38.2Al₂O₃-52.9SiO₂-8.8Ta₂O₅ glass (mol%) / ML-r2SCAN (remark: a learned potential made the glass) / estimated gap with tail states: 4.0 eV
Si₀.₈₅Ta₀.₁₅O₁.₀₃₈N₀.₆₉₂ glass / ML-r2SCAN (remark: a learned potential made the glass) / estimated gap with tail states: 2.3 eV
61.2SiO₂-29.5MgO-9.3Al₂O₃ glass (mol%) / ML-HSE06 (remark: a learned potential made the glass) / estimated gap with tail states: 5.5 eV
amorphous Al73Si23Y4 oxide / ML-HSE06 (remark: a learned potential made the glass) / estimated gap with tail states: 5.5 eV
Sb₄₂Se₅₈ glass / ML-r2SCAN+D3 (remark: a learned potential made the glass) / estimated gap without tail states: 1.4 eV
As₃₂Ge₅Se₆₃ glass / ML-r2SCAN+D3 (remark: a learned potential made the glass) / estimated gap without tail states: 1.7 eV
Al₀.₅₅Si₀.₃₅Sr₀.₁O₁.₂₈₅N₀.₂₂₇ glass / ML-r2SCAN (remark: a learned potential made the glass) / estimated gap with tail states: 3.6 eV
33.9Ta₂O₅-42.5SiO₂-18.1Al₂O₃-5.5Sc₂O₃ glass (mol%) / ML-HSE06 (remark: a learned potential made the glass) / estimated gap with tail states: 4.9 eV
amorphous As19S81 / ML-HSE06 (remark: a learned potential made the glass) / estimated gap without tail states: 2.9 eV
Si₀.₇₅Al₀.₂₅O₁.₄₃₄N₀.₂₉₄ glass / ML-HSE06 (remark: a learned potential made the glass) / estimated gap with tail states: 5.0 eV
68.1Al₂O₃-31.9SiO₂ glass (mol%) / ML-HSE06 (remark: a learned potential made the glass) / estimated gap with tail states: 5.4 eV
amorphous Ge13Ga10Sb61S16 / ML-r2SCAN+D3 (remark: a learned potential made the glass) / estimated gap without tail states: 1.1 eV
79.4Al₂O₃-7.5La₂O₃-13.1SiO₂ glass (mol%) / ML-HSE06 (remark: a learned potential made the glass) / estimated gap with tail states: 5.3 eV
Si₀.₇₇Ti₀.₂₃ON₀.₆₆₇ glass / ML-HSE06 (remark: a learned potential made the glass) / estimated gap with tail states: 3.0 eV
55SiO₂-37MgO-8SrO glass (mol%) / ML-r2SCAN (remark: a learned potential made the glass) / estimated gap with tail states: 4.3 eV
27.2La₂O₃-25.6Al₂O₃-40SiO₂-7.2Ta₂O₅ glass (mol%) / ML-r2SCAN (remark: a learned potential made the glass) / estimated gap with tail states: 4.3 eV